ML-HSE predicts that GaCsSO<sub>3</sub>Cl<sub>3</sub>F (P1, No. 1) has an estimated electronic band gap of 6.24 eV. ML-r²SCAN+rVV10 gives orthorhombic Sb<sub>2</sub>S<sub>3</sub>(100) on a hexagonal CdS(11-20) substrate (remark: this method failed a lab check) a work of separation (WoS) of 0.29 J/m^2. ML-r²SCAN gives the (113) facet of ordered CsHf<sub>0.5</sub>Ti<sub>1.5</sub>W (P-4m2, No. 115) a workfunction of 2.31 eV. ML-r²SCAN+rVV10 with HSE06 band edges predicts that F on S's site in K2Zn3S4 (P2/c) (remark: further charges may be stable) has a (1+/0) thermodynamic transition level above the valence band edge of 2.58 eV. ML-r²SCAN gives Sc<sub>5</sub>As<sub>4</sub>S (Immm, No. 71) (remark: without LO-TO splitting) a highest phonon wavenumber at q = 0 (without LO–TO splitting) of 297 cm^-1. ML-r²SCAN+rVV10 predicts that AgSb<sub>2</sub>AsS<sub>4</sub> (I-4, No. 82) has a shear modulus of elasticity of 9.1 GPa. ML-r²SCAN predicts that the (10-18) facet of Y<sub>7</sub>Si<sub>2</sub>TaN<sub>10</sub> (P6<sub>3</sub>/mmc, No. 194) has a surface energy σ of 1.69 J/m^2. ML-r²SCAN gives YPd2Al (P63/mmc) an estimated electronic band gap of 0.00 eV. ML-HSE06+SOC gives the junction between In<sub>0.75</sub>Ga<sub>0.25</sub>As<sub>0.75</sub>Sb<sub>0.25</sub> and In<sub>0.0625</sub>Ga<sub>0.9375</sub>As<sub>0.3125</sub>Sb<sub>0.6875</sub> on a (001) InP<sub>0.75</sub>Sb<sub>0.25</sub> substrate (remark: this method failed a lab check) a valence band step from In<sub>0.0625</sub>Ga<sub>0.9375</sub>As<sub>0.3125</sub>Sb<sub>0.6875</sub> to In<sub>0.75</sub>Ga<sub>0.25</sub>As<sub>0.75</sub>Sb<sub>0.25</sub> of -0.24 eV. ML-r²SCAN+rVV10 predicts that trigonal KCu2PSe4 (P3121) has a K<sub>0</sub> of 44.9 GPa. ML-r²SCAN predicts that the (100) facet of Zr<sub>3</sub>O<sub>3</sub>N<sub>2</sub> (C2/c, No. 15) has a VBM depth below vacuum of 5.58 eV. ML-r²SCAN+rVV10 gives Fm-3m Co2MnSi(111) on R-3 BiI3(0001), fit 2 (remark: this method failed a lab check) a work of separation (WoS) of 1.17 J/m^2.